formula	symmetry	method	estimated band gap [eV]
ArBe6Te8PtS	Pmm2, No. 25	ML-r²SCAN+rVV10	0.20